{"compound": "amorphous Ge71Ga18Zn11 oxide", "method": "ML-r²SCAN with HSE06's shift", "remark": "a learned potential made the glass; this method failed a lab check", "refractive index n at λ = 633 nm": 1.74}
{"compound": "glassy Ti₀.₈₇Zn₀.₁₃O₁.₈₇", "method": "ML-r²SCAN with HSE06's shift", "remark": "a learned potential made the glass; this method failed a lab check", "refractive index n at λ = 633 nm": 2.40}
{"compound": "amorphous Si56Mg25Hf19 oxide", "method": "ML-r²SCAN with HSE06's shift", "remark": "a learned potential made the glass; this method failed a lab check", "refractive index n at λ = 633 nm": 1.65}
{"compound": "glassy Al₀.₇La₀.₂₆Si₀.₀₄O₁.₅₂", "method": "ML-r²SCAN with HSE06's shift", "remark": "a learned potential made the glass; this method failed a lab check", "refractive index n at λ = 633 nm": 1.78}
{"compound": "glassy P₀.₉₈Si₀.₀₂O₂.₄₉", "method": "ML-r²SCAN with HSE06's shift", "remark": "a learned potential made the glass; this method failed a lab check", "refractive index n at λ = 633 nm": 1.55}
{"compound": "glassy Zn₀.₄₉Sn₀.₃₇W₀.₁₄O₁.₆₅", "method": "ML-r²SCAN with HSE06's shift", "remark": "a learned potential made the glass; this method failed a lab check", "refractive index n at λ = 633 nm": 2.05}
{"compound": "glassy Ge₀.₆₁Al₀.₁₄Ti₀.₁₃P₀.₁₂O₁.₉₉", "method": "ML-r²SCAN with HSE06's shift", "remark": "a learned potential made the glass; this method failed a lab check", "refractive index n at λ = 633 nm": 1.67}
{"compound": "glassy Al₀.₄Sn₀.₃₅In₀.₂₅O₁.₆₇₅", "method": "ML-r²SCAN with HSE06's shift", "remark": "a learned potential made the glass; this method failed a lab check", "refractive index n at λ = 633 nm": 1.93}
{"compound": "glassy B₀.₉₁P₀.₀₉O₁.₅₉", "method": "ML-r²SCAN with HSE06's shift", "remark": "a learned potential made the glass; this method failed a lab check", "refractive index n at λ = 633 nm": 1.49}
{"compound": "amorphous Si56Hf31Nb7Ga6 oxide", "method": "ML-r²SCAN with HSE06's shift", "remark": "a learned potential made the glass; this method failed a lab check", "refractive index n at λ = 633 nm": 1.71}
{"compound": "glassy In₀.₅₈Zn₀.₄₂O₁.₂₉", "method": "ML-r²SCAN with HSE06's shift", "remark": "a learned potential made the glass; this method failed a lab check", "refractive index n at λ = 633 nm": 2.17}
{"compound": "amorphous Ta59N41 oxide", "method": "ML-r²SCAN with HSE06's shift", "remark": "a learned potential made the glass; this method failed a lab check", "refractive index n at λ = 633 nm": 2.05}
{"compound": "glassy Ti₀.₆₂Ca₀.₃₈O₁.₆₂", "method": "ML-r²SCAN with HSE06's shift", "remark": "a learned potential made the glass; this method failed a lab check", "refractive index n at λ = 633 nm": 2.13}
{"compound": "glassy SiBLuOxNy (Si:B:Lu = 68:20:12, O:N = 59:41)", "method": "ML-r²SCAN with HSE06's shift", "remark": "a learned potential made the glass; this method failed a lab check", "refractive index n at λ = 633 nm": 1.76}
{"compound": "glassy Na₀.₃₈Si₀.₃₇Y₀.₂₅O₁.₃₀₅", "method": "ML-r²SCAN with HSE06's shift", "remark": "a learned potential made the glass; this method failed a lab check", "refractive index n at λ = 633 nm": 1.64}
{"compound": "glassy La₀.₆₇Zr₀.₃₃O₁.₆₆₅", "method": "ML-r²SCAN with HSE06's shift", "remark": "a learned potential made the glass; this method failed a lab check", "refractive index n at λ = 633 nm": 2.10}
{"compound": "glassy Zn₀.₈₁Ga₀.₁Te₀.₀₉O₁.₁₄", "method": "ML-r²SCAN with HSE06's shift", "remark": "a learned potential made the glass; this method failed a lab check", "refractive index n at λ = 633 nm": 2.04}
{"compound": "glassy SiLaOxNy (Si:La = 81:19, O:N = 18:82)", "method": "ML-r²SCAN with HSE06's shift", "remark": "a learned potential made the glass; this method failed a lab check", "refractive index n at λ = 633 nm": 2.07}
{"compound": "glassy SiBAlOxNy (Si:B:Al = 39:37:24, O:N = 56:44)", "method": "ML-r²SCAN with HSE06's shift", "remark": "a learned potential made the glass; this method failed a lab check", "refractive index n at λ = 633 nm": 1.73}
{"compound": "amorphous K₂O–SnO₂–SiO₂ (44.9 mol% K₂O, 39.1 mol% SnO₂, 15.9 mol% SiO₂)", "method": "ML-r²SCAN with HSE06's shift", "remark": "a learned potential made the glass; this method failed a lab check", "refractive index n at λ = 633 nm": 1.73}
{"compound": "glassy Ta₀.₅Te₀.₃₇Bi₀.₁₃O₂.₁₈₅", "method": "ML-r²SCAN with HSE06's shift", "remark": "a learned potential made the glass; this method failed a lab check", "refractive index n at λ = 633 nm": 2.16}
{"compound": "amorphous Co85Ti15 oxide", "method": "ML-r²SCAN with HSE06's shift", "remark": "a learned potential made the glass; this method failed a lab check", "refractive index n at λ = 633 nm": 2.12}
{"compound": "amorphous Ta65Si35 oxide", "method": "ML-r²SCAN with HSE06's shift", "remark": "a learned potential made the glass; this method failed a lab check", "refractive index n at λ = 633 nm": 1.87}
{"compound": "glassy Ti₀.₄₇La₀.₂₉Nb₀.₂₄O₁.₉₇₅", "method": "ML-r²SCAN with HSE06's shift", "remark": "a learned potential made the glass; this method failed a lab check", "refractive index n at λ = 633 nm": 2.22}